| compound | space group | case | functional | remark | result |
|---|---|---|---|---|---|
| amorphous Al79Mg21 oxynitride with 17% N | - | - | ML-r2SCAN+rVV10 | a learned potential made the glass | density 3.04 g/cm³ |
| La$_7$ScP$_2$C$_3$ | P2$_1$/c | - | ML-GGA-PBEsol | - | phonon-limited resistivity at 300 K 232 μΩ cm |
| Ho$_2$SbO$_2$ | I4/mmm | - | ML-r²SCAN | - | plasma frequency 4.89 eV |
| Li$_3$CaLuSiN$_4$(11$\bar{1}$) slab | P$\bar{1}$ | - | ML-r²SCAN | - | ionization energy 3.04 eV |
| double-layer Ti$_2$AsS$_2$ | - | - | ML-r2SCAN+rVV10 | this method failed a lab check | work of separation 0.370 J/m² |
| Mg4CdTe5 | P3m1 | interstitial Te, in the growth that favours it most | ML-r2SCAN+rVV10 with HSE06 band edges | further charges may be stable | formation energy with Fermi level in mid gap 1.55 eV |
| CaHg$_2$P$_2$(10$\bar{1}$0) slab | P$\bar{3}$m1 | - | ML-r²SCAN | - | surface energy 0.52 J/m2 |
| amorphous InGeSe (atomic ratio In:Ge:Se = 21:18:61) | - | - | ML-r2SCAN+rVV10 | a learned potential made the glass | formation energy -0.39 eV/atom |
| HfIr$_2$(10$\bar{1}$1) slab | P6$_2$22 | - | ML-r²SCAN | - | work function 4.42 eV |
| HfSeO$_4$·2H$_2$O | R3 | - | ML-r²SCAN | - | bulk modulus 33.4 GPa |
| Si$_{12}$H$_{16}$N$_2$O$_{12}$ | P$\bar{1}$ | - | ML-HSE | - | estimated band gap 5.93 eV |
| junction between β-(Al$_x$In$_{1-x}$)$_2$O$_3$ (x = 0.75) and β-(Al$_x$Ga$_{1-x}$)$_2$O$_3$ (x = 0.25), (001) orientation, at the in-plane lattice constant of β-Al$_{1.25}$Ga$_{0.75}$O$_3$ | - | - | an ML model of a dielectric-dependent hybrid + SOC | this method failed a lab check | electron barrier from the first layer into the second -0.31 eV |